ML estimates for possibly hypothetical materials:

crystal & theory & remark & predicted Tauc gap [eV] \\
\hline
amorphous germanium-phosphorus-tellurium-selenium (38 at.% Ge, 6 at.% P, 26 at.% Te and 30 at.% Se) & ML-r2SCAN with HSE06's shift & a learned potential made the glass; this method failed a lab check & 0.7 \\